Estimates, from a fitted model

For each compound: ML-estimated Debye temperature Θ_D [kelvins]; ML-estimated mean atomic volume [Å³]; ML-estimated melting temperature [K]; ML-estimated bulk modulus B [GPa]; ML-estimated total thermal conductivity [W/mK]
LiP7 = 373, 19.55, 850, 32.6, 5.2
CeRu4Au12 = 186, 16.95, 1400, 168, 12.2
Rb0.1Cs0.9 = 42.1, 108.7, 310, 2.14, 15.5
H5 Ir1 N1 O4 S1 Tl1 = 234, 11.56, 650, 29.7, 0.95
Cu8.06Pd1.794Sn2.8943P0.2517 = 279, 14.22, 1100, 122, 41.7
LaNi2B1.5Fe0.5C [No. 139] = 425, 12.34, 1700, 161, 16.0
Al1 Mg1 [No. 191] = 410, 19.72, 910, 52, 108
YPtSi3 = 369, 17.33, 1700, 132, 19.6
Ca3 Ga1 P3 = 381, 23.2, 1600, 56, 2.47
Pr1 Te4 Zr2 = 218, 27.7, 1800, 63, 2.55
RhSi2 = 391, 14.69, 1600, 183, 42.1
TaSe1.22S0.78 = 205, 21.0, 1500, 48.4, 9.3
B2 Pd5 Si1 = 295, 12.38, 1400, 188, 22.3
PrFe2 = 241, 17.70, 1300, 82, 8.7
LaCd4B12 = 596, 11.20, 1900, 145, 29.1
Fe1 Ga1 Ru2 [No. 225] = 377, 13.43, 1700, 227, 20.9